Fe2ZrF8 (C2/m); ML-HSE; high-frequency relative permittivity 2.29
monoclinic Ag7S6Ta (Pc, #7), (010) face; ML-r²SCAN; ionization potential 5.83 eV